Estimates, from a fitted model

# ML-estimated C13 [GPa]; ML-estimated hardness [GPa]
HfRu2Si2: 140 10
SrSnSe3 (R-3c): 35 1.7
InCo3V3O12: 80 6.8
Fe2S3: 39 3.0
La1.6Sr0.4BaS4: 38 2.8
CsZnF3 (P63/mmc): 22 1.8
Li6Zn11Ga3Ni9Pd3: 77 3.5
Mo5GeB2 (I4/mcm): 190 16
Y3V3Se2O16: 63 4.9
Bi1.23Sb0.77Te3: 26 0.8
TlAlS2: 19 1.2
Cr4Ga3Ag3S12: 54 3.6